Estimates, from a fitted model

Table. ML-estimated volume per atom [Å^3].
SmIr₃B₂ = 13.42
La₂Er₇Te₂ = 30.2
Ga₇H₆Cl₂N₂S = 16.23
H7C5Br3O2 = 13.14
Y3RuS = 23.6
CsMnH₅Na₂As₂O₆ = 14.11
Y₄Ge₂Te₃O₇ = 17.55
C6H7FSb = 11.58